amorphous Ag73Mg27 oxynitride with 29% N; ML-r²SCAN+rVV10 (remark: a learned potential made the glass); formation energy E<sub>f</sub>: -0.66 eV atom⁻¹
amorphous Zr oxynitride with 76% N; ML-r²SCAN+rVV10 (remark: a learned potential made the glass); formation energy E<sub>f</sub>: -2.17 eV atom⁻¹